{"compound": "Li2AlF4", "space_group": "P21/c", "method": "ML-HSE06", "ε_inf": 2.09}
{"compound": "MgSb2O6", "space_group": "P-31m", "method": "ML-HSE06, on the structure from r2SCAN+U", "ε_inf": 3.42}